Machine-learning estimates, not calculations

- Hf0.5Zr0.5O2 in hafnia's polar orthorhombic form, with Hf and Zr in alternate (001) planes, Fe on Zr's site next to Y on Zr's site: ML-estimated HSE06 (remark: shallow levels aren't counted) energy of the -4/-5 transition above the valence band top 5.57 eV